Properties predicted by machine learning for real and hypothetical materials (not calculations).

crystal  space group  case  functional  remark  charge-state transition level (0/−) referenced to the VBM [eV]
YAlSe3  C2/m  Al vacancy  ML-r2SCAN with HSE06 band edges  further charges may be stable  0.6
Ag2SiTe3  Cc  vacancy on the tellurium sublattice (VTe)  ML-DD-RSH-CAM  further charges may be stable  0.9
α-HfW2O8  -  manganese-on-hafnium substitution (MnHf)  ML-r2SCAN with HSE06 band edges  further charges may be stable  2.5
Rb3Ag3As2  R-3m  C on As's site  ML-r2SCAN+rVV10 with HSE06 band edges  further charges may be stable  1.1